Q: What does ML-r2SCAN+rVV10 with HSE06 band edges give for hexagonal BaTiSi3O9(11-20) on a monoclinic Y2SiO5(11-1) substrate?
A: The barrier height for holes going from BaTiSi3O9 to Y2SiO5 is -0.73 eV.

Task: estimate the ML-r2SCAN+rVV10 with HSE06 band edges result for orthorhombic BaTiO3(100) on a monoclinic Al2O3(100) substrate.
Answer: barrier height for holes going from BaTiO3 to Al2O3 -0.17 eV

Task: estimate the ML-r2SCAN+rVV10 with HSE06 band edges result for R3m InSe(0001) on C2/m As2Te3(001).
Answer: barrier height for holes going from InSe to As2Te3 -0.79 eV

Q: What does ML-r2SCAN+rVV10 with HSE06 band edges give for rhombohedral Ba2NF(0001) on a cubic AlSb(110) substrate?
A: The barrier height for holes going from Ba2NF to AlSb is 0.00 eV.

Task: estimate the ML-r2SCAN+rVV10 with HSE06 band edges result for tetragonal MgF2(101) on a cubic ZnS(110) substrate.
Answer: barrier height for holes going from MgF2 to ZnS -4.38 eV

Task: estimate the ML-r2SCAN+rVV10 with HSE06 band edges result for R-3m CaGa2As2(10-14) on Fm-3m CaO(100).
Answer: barrier height for holes going from CaGa2As2 to CaO 3.83 eV

Q: What does ML-r2SCAN+rVV10 with HSE06 band edges give for tetragonal MnF2(100) on an orthorhombic ZrO2(100) substrate?
A: The barrier height for holes going from MnF2 to ZrO2 is 1.29 eV.

Task: estimate the ML-r2SCAN+rVV10 with HSE06 band edges result for Pmc21 AlInN2(100) [wurtzite (11-20)] on Ibam SiS2(110), fit 2.
Answer: barrier height for holes going from AlInN2 to SiS2 1.73 eV

Q: What does ML-r2SCAN+rVV10 with HSE06 band edges give for cubic RbF(100) on a tetragonal SnO2(110) substrate?
A: The barrier height for holes going from RbF to SnO2 is -0.79 eV.

Q: What does ML-r2SCAN+rVV10 with HSE06 band edges give for F-43m GaSb(111)A on R-3m RbLaS2(0001)?
A: The barrier height for holes going from GaSb to RbLaS2 is -0.04 eV.

Task: estimate the ML-r2SCAN+rVV10 with HSE06 band edges result for cubic RbCaF3(110) on a tetragonal SnO2(100) substrate.
Answer: barrier height for holes going from RbCaF3 to SnO2 -2.06 eV

Q: What does ML-r2SCAN+rVV10 with HSE06 band edges give for hexagonal MoS2(0001) on a cubic Li2Te(111) substrate?
A: The barrier height for holes going from MoS2 to Li2Te is -0.85 eV.

Q: What does ML-r2SCAN+rVV10 with HSE06 band edges give for orthorhombic In4Se3(010) on a tetragonal AgLaOS(001) substrate?
A: The barrier height for holes going from In4Se3 to AgLaOS is 0.46 eV.

Task: estimate the ML-r2SCAN+rVV10 with HSE06 band edges result for C2/m In2Si2O7(110) on Pnnm FeP2(101).
Answer: barrier height for holes going from In2Si2O7 to FeP2 -3.17 eV

Q: What does ML-r2SCAN+rVV10 with HSE06 band edges give for cubic AlP(110) on a rhombohedral LaCuO2(01-12) substrate?
A: The barrier height for holes going from AlP to LaCuO2 is 1.04 eV.

Q: What does ML-r2SCAN+rVV10 with HSE06 band edges give for cubic CdS(100) on an orthorhombic Sc2Se3(001) substrate?
A: The barrier height for holes going from CdS to Sc2Se3 is -0.83 eV.

Task: estimate the ML-r2SCAN+rVV10 with HSE06 band edges result for Fm-3m SrCl2(111) on R-3m B6P(10-11).
Answer: barrier height for holes going from SrCl2 to B6P -2.30 eV

Q: What does ML-r2SCAN+rVV10 with HSE06 band edges give for tetragonal SmSF(001) on a trigonal SrMg2As2(0001) substrate (remark: 4f levels left out)?
A: The barrier height for holes going from SmSF to SrMg2As2 is -2.13 eV.

Q: What does ML-r2SCAN+rVV10 with HSE06 band edges give for trigonal Nd2O2Se(0001) on a cubic CaF2(111) substrate (remark: 4f levels left out)?
A: The barrier height for holes going from Nd2O2Se to CaF2 is 4.78 eV.

Task: estimate the ML-r2SCAN+rVV10 with HSE06 band edges result for hexagonal GaS(0001) on a cubic ZrO2(111) substrate.
Answer: barrier height for holes going from GaS to ZrO2 1.64 eV

Q: What does ML-r2SCAN+rVV10 with HSE06 band edges give for R-3m Sr3P2O8(01-15) on I41/amd Mg2NF(101)?
A: The barrier height for holes going from Sr3P2O8 to Mg2NF is -3.14 eV.

Task: estimate the ML-r2SCAN+rVV10 with HSE06 band edges result for orthorhombic Cs2Se3(010) on an orthorhombic CsO(011) substrate.
Answer: barrier height for holes going from Cs2Se3 to CsO -0.52 eV

Q: What does ML-r2SCAN+rVV10 with HSE06 band edges give for I4/mmm CaO2(001) on Ia-3 Mg3P2(100)?
A: The barrier height for holes going from CaO2 to Mg3P2 is -1.65 eV.

Task: estimate the ML-r2SCAN+rVV10 with HSE06 band edges result for Ia-3 In2O3(110) on F-43m BeSe(110).
Answer: barrier height for holes going from In2O3 to BeSe -2.34 eV

Q: What does ML-r2SCAN+rVV10 with HSE06 band edges give for R3c Ag3AsSe3(11-20) on P63mc ZnO(0001)B, fit 2?
A: The barrier height for holes going from Ag3AsSe3 to ZnO is 1.77 eV.

Q: What does ML-r2SCAN+rVV10 with HSE06 band edges give for cubic Mg2Ge(110) on a cubic K2Pt(110) substrate, coincidence cell 2?
A: The barrier height for holes going from Mg2Ge to K2Pt is 1.66 eV.

Q: What does ML-r2SCAN+rVV10 with HSE06 band edges give for 4H SiC(0001)A on a tetragonal AgIn5Se8(001) substrate?
A: The barrier height for holes going from SiC to AgIn5Se8 is -0.65 eV.

Q: What does ML-r2SCAN+rVV10 with HSE06 band edges give for orthorhombic LaYO3(100) on a cubic SrS(100) substrate?
A: The barrier height for holes going from LaYO3 to SrS is -1.15 eV.

Task: estimate the ML-r2SCAN+rVV10 with HSE06 band edges result for Pnma SrV2O6(100) on Fm-3m HfO2(111).
Answer: barrier height for holes going from SrV2O6 to HfO2 -2.87 eV

Q: What does ML-r2SCAN+rVV10 with HSE06 band edges give for trigonal BeF2(10-10) on a trigonal SrGeTeO6(0001) substrate?
A: The barrier height for holes going from BeF2 to SrGeTeO6 is -4.01 eV.

Task: estimate the ML-r2SCAN+rVV10 with HSE06 band edges result for orthorhombic BiNbO4(010) on a trigonal SiO2(10-10) substrate.
Answer: barrier height for holes going from BiNbO4 to SiO2 1.29 eV

Q: What does ML-r2SCAN+rVV10 with HSE06 band edges give for cubic Rb2Te(110) on a monoclinic SrBi2O4(100) substrate?
A: The barrier height for holes going from Rb2Te to SrBi2O4 is 1.18 eV.